Machine-learning estimates, not calculations

| Formula | Functional | Remark | Work of separation [J/m^2] |
|---|---|---|---|
| P4₂/mnm TaO₂ (101)/Im3̄m Ta (110) junction | ML-predicted r2SCAN+rVV10 | - | 3.22 |
| I4/mmm Y₂BiO₂ (101)/I4/mmm WSi₂ (110) junction | ML-predicted r2SCAN+rVV10 | - | 1.4 |
| Pnma IrGe (011)/P4₂/mnm MgF₂ (101) junction | ML-predicted r2SCAN+rVV10 | this method failed a lab check: work of separation | 0.44 |
| I4̄2d ZnSnP₂ (110)/Cmc2₁ Sr₂Nb₂O₇ (010) junction | ML-predicted r2SCAN+rVV10 | - | 0.81 |
| Cd (0001)/anti-rutile-structured Ti₂N (101) stack | ML-predicted r2SCAN+rVV10 | this method has passed no lab check, and failed one on pairs that react | 2.1 |
| I4₁/amd WB (001)/P3̄m1 CaCd₂As₂ (0001) junction | ML-predicted r2SCAN+rVV10 | this method failed a lab check: work of separation | 1.2 |
| F4̄3m ZnTe (110)/Cmc2₁ K₂S₃ (010) junction | ML-predicted r2SCAN+rVV10 | - | 0.38 |
| Pm3̄m PaIr₃ (110)/I4̄2d ZnSnP₂ (101) junction | ML-predicted r2SCAN+rVV10 | this method failed a lab check: work of separation | 3.31 |
| Al (001)/wurtzite-structured BeO (101̄0) stack | ML-predicted r2SCAN+rVV10 | this method failed a lab check: a work of adhesion's change between two substrates | 0.41 |
| Pm3̄m MgAu (111)/Pm3̄m PrHg (111) junction | ML-predicted r2SCAN+rVV10 | - | 2.19 |
| Cmcm ZrGe2(010) on P6/mmm YB2(11-20) | ML-predicted r2SCAN+rVV10 | - | 2.86 |
| Pm3̄m FeCo (110)/I4/mmm ZrAl₃ (001) junction | ML-predicted r2SCAN+rVV10 | - | 3.89 |
| F4̄3m GaP (111)A/R3̄m Bi₂Te₂S (0001) junction | ML-predicted r2SCAN+rVV10 | - | 0.33 |
| P63/mmc WSe2(0001) on C2/c Ba2ZnO3(001) | ML-predicted r2SCAN+rVV10 | - | 0.39 |
| Cmcm BaPd (010)/P6₃/mmc Tm (101̄1) junction | ML-predicted r2SCAN+rVV10 | - | 1.45 |
| Fm3̄m Co₂MnGa (110)/Pbam PbZrO₃ (001) junction | ML-predicted r2SCAN+rVV10 | this method failed a lab check: work of separation | 1.74 |
| Cmcm FeAl₆ (001)/P6/mmm SrPd₅ (101̄0) junction | ML-predicted r2SCAN+rVV10 | - | 4.42 |
| I4/mmm TiH₂ (101)/Fddd RuGa₂ (001) junction | ML-predicted r2SCAN+rVV10 | this method failed a lab check: work of separation | 2.47 |
| Pb (001)/X1 oxyorthosilicate-structured La₂SiO₅ (1̄01) stack | ML-predicted r2SCAN+rVV10 | this method failed a lab check: a work of adhesion's change between two substrates | 0.43 |
| Pm3̄m Ba₃SnO (110)/P6₃/mmc Ti₂AlC (0001) junction | ML-predicted r2SCAN+rVV10 | - | 1.46 |
| Fm-3m Ir(100) on I23 Bi12SiO20(100) | ML-predicted r2SCAN+rVV10 | this method failed a lab check: work of separation | 1.87 |
| P6/mmm ThIr₅ (0001)/R3̄c Al₂O₃ (0001) junction | ML-predicted r2SCAN+rVV10 | this method failed a lab check: work of separation | 2.11 |
| Fm3̄m Ca (100)/I4̄2d MgGeP₂ (001) junction | ML-predicted r2SCAN+rVV10 | this method failed a lab check: work of separation | 3.3 |
| Pnma Cr₃C₂ (001)/Pm3̄m ScRh₃ (100) junction | ML-predicted r2SCAN+rVV10 | - | 5.64 |
| Pd (001)/rutile-structured IrO₂ (100) stack | ML-predicted r2SCAN+rVV10 | this method has passed no lab check, and failed one on pairs that react | 2.49 |
| TiN (001)/β-NaFeO2-structured LiGaO₂ (100) stack | ML-predicted r2SCAN+rVV10 | this method failed a lab check: a work of adhesion's change between two substrates | 1.69 |
| Pm3̄m NdZn (100)/C2/c Cu₆Sn₅ (001) junction | ML-predicted r2SCAN+rVV10 | - | 2.54 |
| P6₃/mmc AuSn (101̄0)/Fd3̄m TiW (100) [bcc (100)] junction | ML-predicted r2SCAN+rVV10 | - | 3.05 |
| Fm-3m Cu(100) on P4/nmm BiOF(001) | ML-predicted r2SCAN+rVV10 | this method failed a lab check: work of separation | 0.75 |
| P4₂/mnm Ti₂N (210)/Fm3̄m SnF₃ (111) junction | ML-predicted r2SCAN+rVV10 | this method failed a lab check: work of separation | 3.19 |
| F4̄3m GaN (111)A/P3̄m1 CaMg₂As₂ (0001) junction | ML-predicted r2SCAN+rVV10 | - | 1.89 |
| I4/mmm TiAl₃ (001)/Pm3̄m KTaO₃ (110) junction | ML-predicted r2SCAN+rVV10 | this method failed a lab check: work of separation | 1.72 |